amorphous arsenic-antimony-sulfur (14 at.% As, 14 at.% Sb and 72 at.% S) was studied in ML-hybrid DFT (HSE06) (remark: a learned potential made the glass), where its estimated electronic band gap ignoring tail states equals 2.29 eV.
amorphous Ta14.5Ti10.3Al7.4O67.8 was studied in ML-r²SCAN+rVV10 (remark: a learned potential made the glass), where its tensile modulus equals 106 GPa.
The (001) surface of Tm2TeSe2 in Immm (from the bulk band edges) was studied in ML-r²SCAN+rVV10 (remark: 4f levels left out), where its ionization potential (IP) equals 6.05 eV.
Within ML-r²SCAN with HSE06 band edges, Hf3Rh5 on 6H-SiC(0001) (remark: this method failed a lab check) is found to have an E_c − E_F at the interface of 1.18 eV.
amorphous Hf23.6Al11.6O64.7 was studied in ML-r²SCAN with HSE06's shift (remark: a learned potential made the glass; this method failed a lab check), where its estimated optical band gap (Tauc) equals 5.63 eV.
Within ML-DFT (r2SCAN), Gd5Sn2O12 in C2/m is found to have a shear modulus of elasticity of 62 GPa.
Ta4Zn3PtRh4 in P4/mmm was studied in ML-DFT (r2SCAN), where its ρ(300 K) equals 21.6 μΩ-cm.
Antisite Bi on the Sb sublattice in MgCdBiSb3 in P1 was studied in ML-hybrid DFT (HSE06) (remark: further charges may be stable), where its (+/0) thermodynamic transition level above the valence band edge equals 0.05 eV.
SnHfGeO5 in P-1 (temperature: 300) was studied in ML-DFT (r2SCAN), where its r2SCAN-BTE orientationally averaged lattice thermal conductivity at room temperature in the isotopically pure limit equals 2.31 W/m-K.
Li2YBiTe in P-3m1 was studied in ML-DFT (r2SCAN), where its optical dielectric constant equals 9.6.
Ca2Zn2P3 in C2/m was studied in ML-DFT (r2SCAN), where its static dielectric constant ε_0 equals 17.6.
Within ML-DFT (r2SCAN), Al2O3 with a V3Bi overlayer (remark: a learned potential made the glass; this method failed a lab check) is found to have an EWF of 4.18 eV.
amorphous Bi23Al7.8Ge5.1La3.1O61 was studied in ML-r²SCAN+rVV10 (remark: a learned potential made the glass), where its ΔE_form equals -1.93 eV per atom.
Within an ML model of a dielectric-dependent hybrid + spin-orbit coupling, the junction between AgNbO3 and BiInO3 on a (001) SrTiO3 substrate (remark: this method failed a lab check) is found to have a conduction band step from AgNbO3 to BiInO3 of 1.35 eV.
A (01-15)-oriented surface of potassium bifluoride (KHF2) in R-3m (from the bulk band edges) was studied in ML-DFT (r2SCAN), where its ionization potential (IP) equals 8.31 eV.
Within ML-DFT (r2SCAN), Th2NiC in Cmcm is found to have a bulk modulus B of 106 GPa.
Sr2YAlS2O11 in P21/c was studied in ML-DFT (r2SCAN), where its electronic contribution to the dielectric constant from r2SCAN equals 2.90.
A dilute Cu solute in Sb in R-3m was studied in ML-r²SCAN+rVV10, where its dissolution energy from the elemental solute equals 1.14 eV.
Pbam PbZrO3 (001)/I4/m Ba2CaWO6 (001) was studied in ML-r²SCAN+rVV10 with HSE06 band edges, where its valence band step from Ba2CaWO6 to PbZrO3 equals 0.96 eV.
Within ML-DFT (r2SCAN), YTaRu in P4/nmm is found to have a formation energy from the elements of -0.33 eV per atom.
Mo3Ga on 4H-SiC(000-1) was studied in ML-DFT (r2SCAN), where its interface energy E_int equals 2.15 J m-2.
Within ML-r²SCAN+rVV10, K2SiSeS2 in Imm2 is found to have an estimated band gap E_g of 2.73 eV.
Within ML-DFT (r2SCAN), the Si (100)/TiOs interface, with interfacial In is found to have an interface energy E_int of 1.21 J m-2.
Within ML-DFT (r2SCAN), HfSiO4 with a PbHf overlayer (remark: a learned potential made the glass; this method failed a lab check) is found to have an EWF of 4.21 eV.
amorphous B1O0.91N0.39 on monolayer WSe2 was studied in ML-r²SCAN with hybrid band edges (remark: a learned potential made the glass; this method failed a lab check), where its conduction band offset (B1O0.91N0.39 minus WSe2) equals 2.52 eV.
Within ML-r²SCAN with HSE06's shift, amorphous Ga73Al27 oxynitride with 5% N (remark: a learned potential made the glass; this method failed a lab check) is found to have an estimated optical band gap (Tauc) of 3.59 eV.
a Fm-3m Cu (111) contact on Fm-3m MgS (100) was studied in ML-r²SCAN+rVV10 with HSE06 band edges (remark: this method failed a lab check), where its E_c − E_F at the interface equals 1.17 eV.
CTAS (Ca3Al3TaSi2O14) in P321 was studied in ML-DFT (r2SCAN), where its static dielectric constant ε_0 equals 16.2.
Within ML-DFT (r2SCAN), amorphous Si28Ta7O48.1N16.9 (remark: a learned potential made the glass) is found to have an estimated band gap including tail states of 2.49 eV.
Fr3CsKF5 in I4/m was studied in ML-hybrid DFT (HSE06), where its optical dielectric constant equals 2.31.
Within ML-DFT (r2SCAN), Mg6MnTeSe6 in I4/m is found to have an estimated band gap E_g of 2.03 eV.
Within ML-r²SCAN with HSE06 band edges, the AlN (0001)/TiSi2 interface (remark: this method failed a lab check) is found to have an E_c − E_F at the interface of 2.68 eV.